Crystal	Symmetry	System	Method	Remark	Defect formation energy E$_{f}$ (E$_{F}$ at midgap, most favorable chemical potentials) [eV]
PrTeI	#59	H at an interstitial site (H$_{\mathrm{i}}$)	an ML model of the study of a defect (r2SCAN+rVV10, against HSE06's band edges)	further charges may be stable	1.68